{"compound": "CaSc2In3", "space_group": "P4/mmm", "system": "neutral Sc vacancy, Sc-rich", "method": "ML-r2SCAN", "defect formation enthalpy ΔHf [eV]": 1.2}
{"compound": "Cu3S2", "space_group": "R32", "system": "neutral Cu vacancy, Cu-rich", "method": "ML-r2SCAN+rVV10", "defect formation enthalpy ΔHf [eV]": 0.6}